Learned estimates of DFT results for possibly hypothetical materials:

1. SmCuAl (P-62m): ML-r²SCAN interband ε2 (2 eV) 20.4
2. Tl2PdRuF8 (thallium palladium ruthenium fluoride) (P-1): ML-r²SCAN distance to the next valence band of its spin 0.256 eV
3. MgTi2O2(PO4)2 (P21/c): ML-r²SCAN+U zero point energy 91 meV/atom
4. Sn8H8ClNO4S (P-1): ML-r²SCAN+rVV10 shifted to the HSE06 gap onset of direct absorption at 1 per μm 2.63 eV
5. La2ZnZrSb4 (lanthanum zinc zirconium antimonide) (P2/m): ML-r²SCAN interband ε2 (2 eV) 13.2
6. Y2ZnPtO6 (yttrium zinc platinum oxide) (P21/c): ML-r²SCAN estimated least direct gap with spin-orbit coupling 2.27 eV
7. Cu3IrO5 (copper iridium oxide) (Pm): ML-r²SCAN+U size of the spin polarisation at Fermi level 1.3 %
8. Ca2Bi2Te2S3 (P-3m1): ML-r²SCAN shifted to the HSE06 gap+SOC refractive index at 589 nm (across c) 4.22
9. Rb2YUTe4 (P2/m): ML-r²SCAN+rVV10 estimated least direct gap 0.43 eV
10. CsFeSiO4 (Pna21): ML-r²SCAN+U distance to the next conduction band of its spin 0.00 eV
11. cubic Rb2KInF6: ML-r²SCAN r2SCAN gap without the coupling 6.39 eV
12. Sr-Pd-In compound Sr3Pd4In4 (Immm): ML-r²SCAN interband ε2 (1.5 eV) 18.2